Surrogate-model predictions

| Formula | Space group | System | Theory | Remark | Result |
|---|---|---|---|---|---|
| MgO | Fm-3m | interstitial Cu [0], rock-salt | ML-predicted r2SCAN | - | kinetic barrier to long-range diffusion 0.3 eV |
| SiC | F-43m | arsenic migration by the interstitial mechanism, 3C, charge +2 | ML-estimated r2SCAN | - | energy barrier for diffusion (excluding formation) 2.8 eV |
| wurtzite GaN | - | complex of calcium on the gallium site and a nickel interstitial | estimated HSE06 | - | binding energy (positive if they attract) (Ca_Ga(-1) + Ni_i(+1) → Ca_Ga–Ni_i(0)) 0.9 eV |
| cubic Y2O3 | Ia-3 | La at an Y site beside Hf in place of one Y atom | ML-predicted HSE06 | - | charge-conserving binding energy for Hf_Y(0) + La_Y(0) → Hf_Y–La_Y(0) 0.16 eV |
| α-Al2O3 | R-3c | Ga on Al's site next to In on Al's site | ML-HSE06 | - | binding energy (positive if they attract) (between neutral defects) 0 eV |
| rutile TiO2 | - | C on O's site next to S on O's site | ML-estimated HSE06 | - | energy released by the reaction C_O(+6) + S_O(0) → C_O–S_O(+6) 0.78 eV |
| zinc-blende SiGe | - | interstitial N beside C on the Si site, an ordered alloy | ML-HSE06 | shallow levels aren't counted | 0/-1 thermodynamic level (from VBM) 0.62 eV |
| zinc-blende GaAs | - | Al_Ga-Sn_Ga pair | ML-HSE06 | - | binding energy evaluated at the conduction band's bottom -0.01 eV |
| silicon | - | Mg_Si-V_Si pair | ML-estimated HSE06 | - | complex binding energy, Mg_Si(0) + v_Si(0) → Mg_Si–v_Si(0) 2.76 eV |
| zinc-blende AlAs | - | La_Al-N_i complex | ML-predicted HSE06 | - | binding energy (positive if they attract) (La_Al(0) + N_i(0) → La_Al–N_i(0)) 0.29 eV |
| cubic Sc2O3 | - | interstitial Cu atom as a nearest neighbour of the C_i defect | estimated HSE06 | - | pair binding energy (C_i(+4) + Cu_i(+1) → C_i–Cu_i(+5)) -0.46 eV |
| diamond (C) | - | Zn at a site normally held by C in the first coordination shell of Na at an interstitial site | ML-HSE06 | shallow levels aren't counted | E_C − ε(+1/0) 4.29 eV |
| tungstenite (WS2) | P63/mmc | one Fe atom in an interstitial position paired with Li substituting for W at nearest-neighbour distance | ML-estimated HSE06 | shallow levels aren't counted | +1/0 charge-state transition energy above the VBM 0.18 eV |
| β-Ga2O3 | C2/m | Y on Ga's site next to interstitial Ga | ML-estimated HSE06 | shallow levels aren't counted | transition level for +3/+1 relative to the VBM 3.61 eV |
| crystalline InGaZnO4, with Ga and Zn ordered in rows | - | Sc_Ga substitutional defect and a single Be atom replacing Ga on neighbouring sites | ML-HSE06 | shallow levels aren't counted | ε(+1/0) above the valence band maximum 0.27 eV |
| diamond-cubic Ge | Fd-3m | Nb substituting for Ge with a vacancy left by a missing Ge atom as its nearest neighbour | ML-predicted HSE06 | - | binding energy in the neutral charge state 2.07 eV |
| ceria (CeO2) | Fm-3m | Mg at a site normally held by Ce in the first coordination shell of C at an interstitial site | surrogate HSE06 | - | binding energy (positive if they attract) (between neutral defects) 5.24 eV |
| monoclinic HfO2 | P21/c | N occupying one O site with a vacant O site as its nearest neighbour | surrogate HSE06 | - | fixed-charge binding energy (q = -1) 0.08 eV |
| wurtzite ZnO | - | yttrium at a zinc site paired with a Cr_i interstitial | ML-HSE06 | shallow levels aren't counted | +4/+3 charge-state transition energy above the VBM 0.11 eV |
| β-Si3N4 | - | Mg on the Si sublattice and one Be atom in place of a host Si atom on neighbouring sites | surrogate HSE06 | shallow levels aren't counted | ε(-2/-3) referenced to the valence band edge 2.18 eV |
| m-ZrO2 | - | Na_Zr-V_Zr pair | ML-estimated HSE06 | shallow levels aren't counted | -5/-7 level relative to the VBM 2.79 eV |
| α-quartz SiO2 | - | Be_Si substitutional defect as a nearest neighbour of the F-on-O substitution | ML-predicted HSE06 | - | binding energy with the Fermi level at the conduction band's bottom -0.77 eV |
| rutile GeO2 | - | complex of the Sr-on-Ge substitution and one Hf atom in place of a host Ge atom at nearest-neighbour separation | surrogate HSE06 | - | binding energy of the pair in charge state -2 0.15 eV |
| Hf0.5Zr0.5O2 in hafnia's polar orthorhombic form, with Hf and Zr in alternate (001) planes | - | single Cu atom replacing Hf immediately neighbouring the C_Zr substitutional defect | ML-predicted HSE06 | - | pair binding energy for a Fermi level at mid-gap 0.87 eV |